Output of a DFT surrogate for materials that may not exist (not simulated directly)

Mg2HfIn4 in Cmmm, orthorhombic, (110) slab by ML-DFT-r2SCAN => work function φ 3.95 eV
Zr4CoP in P4/mcc, tetragonal, (001) slab by ML-DFT-r2SCAN => work function φ 4.04 eV
W2S3 in P21/m, (20-1) surface by ML-DFT-PBEsol => work function φ 4.63 eV
Hf2TiCr3C4N2 in R-3m, rhombohedral, (0001) slab by ML-DFT-r2SCAN => work function φ 4.87 eV
In3B4 in P-1, (100) surface by ML-DFT-r2SCAN => work function φ 4.05 eV
TiNi3Pt4 in I4/mmm, tetragonal, (105) slab by ML-DFT-r2SCAN => work function φ 4.81 eV
LaCuGa2 in Fm-3m, (110) surface by ML-DFT-r2SCAN => work function φ 3.15 eV
SnSb2O in Cmmm, orthorhombic, (100) slab by ML-r²SCAN+rVV10 => work function φ 4.31 eV
Ag8TlSe in Cmmm, orthorhombic, (221) slab by ML-DFT-r2SCAN => work function φ 4.29 eV
LaPd in Pm-3m, cubic, (110) slab by ML-DFT-r2SCAN => work function φ 2.68 eV
Y5N4F2 in P-3m1, trigonal, (0001) slab by ML-DFT-r2SCAN => work function φ 2.72 eV
Hf5Pt25Te8 in I4/m, tetragonal, (110) slab by ML-DFT-r2SCAN => work function φ 4.53 eV
CaLaAs4 in P6/mmm, hexagonal, (11-24) slab by ML-r²SCAN+rVV10 => work function φ 3.96 eV
YGe4As2 in P-3m1, trigonal, (0001) slab by ML-DFT-PBEsol => work function φ 5.44 eV
Mg2Pt5Ge in Pbam, orthorhombic, (041) slab by ML-DFT-r2SCAN => work function φ 4.88 eV
KHf2O4 in P21/m, (110) surface by ML-DFT-r2SCAN => work function φ 2.22 eV